Estimates, from a fitted model

For each compound: ML-estimated highest phonon frequency [meV]; ML-estimated Debye temperature [kelvins]
KCa(GaH$_4$)$_3$ 240, 262
NaZnH$_3$Ge$_3$O$_6$ 240, 311
OAs 89, 219
W$_2$Cl$_{0.91}$O$_{0.09}$ 56, 221
Ti$_2$As$_2$O$_7$ 110, 377
Eu3SbO3 55, 250
AgBa$_2$Bi$_2$ 16, 152
O$_2$Xe 100, 180
Ca0.2Sr0.8MnO3 85, 531
LiAlS (Pmc21) 57, 440
EuPSe$_4$ 55, 171
Na3PdCl5 (P4/ncc) 41, 212
HAu(CN)2 420, 173
Mg$_{0.89}$Cu$_{0.11}$Cr$_2$O$_4$ (Fd-3m, cubic) 84, 605
KEuTe2 17, 154
ScWN3 110, 411